Estimates, from a fitted model

Columns: ML-estimated thermal conductivity k [W/(m K)]; ML-estimated bulk modulus [gigapascals]; ML-estimated heat of formation [eV/atom]; ML-estimated volume per atom [Å³]
AsMgRb: 3.04 28.1 -0.79 28.8
Si0.88Tl0.12: 13.5 87 0.07 20.3
Zn0.89Be0.11Se: 5.1 68 -0.87 22.0
La2Mn3Se6 (space group P-31c, no. 163): 1.10 57 -1.49 24.1
Cu3NbS3.79Se0.21: 3.46 43.7 -0.71 20.4
MoSnTi: 4.87 149 -0.31 17.53
EuRbTe2: 1.29 25.2 -1.53 38.5
TeSb3: 1.10 40.3 -0.08 30.8